Estimates, from a fitted model

Columns: ML-estimated atomic volume Ω [Å³]; ML-estimated enthalpy of formation [eV/atom]
H2 Mg4 O23 S2 Ti6: 11.66 -2.7
Bi2 Er1 Ru2: 21.5 -0.28
Tl2B2O7: 11.89 -1.6
Li0.9Na0.1H4C3BrO4 (#2): 11.37 -0.9
Cl1 Rb1 S4: 27.9 -0.63
K1 Te3 Tm1 Zn1: 32.4 -1.2
Y0.7Ce1.3Ni7: 14.25 -0.35
Cl7 Re3: 24.7 -0.67
Mo3 O16 Rb2 Re3: 15.49 -1.9
B1 Ba1 O4 P1 (#14): 13.78 -3.0
C8 Cl3 Cs4 Hg1 Mo1 N8: 23.4 -0.30
Ga3 I1 Se3: 27.8 -0.76
Mn1 S4 Tl6: 26.6 -0.46
F6 Fe1 Si1: 11.85 -3.1
B5 Cl1 Mg8 N10: 12.40 -1.2
Li0.4K3.6Br2O: 29.4 -1.7
H6B6AlC2Br6: 17.50 -0.50
Br6 Cs2 Re1: 34.3 -1.3
Ga1 In1 Te4 Zn1: 31.2 -0.47
Ba2 Mn2 O13 P2 Te2: 14.55 -2.4
Gd1 Ge1 Li1 O4: 12.19 -2.8
Mo3 Ni1 O1 Rb4: 31.5 -0.25
Rb2Be5As4: 19.45 -0.42
Eu3 Ir8 Si6 (#69): 16.79 -0.9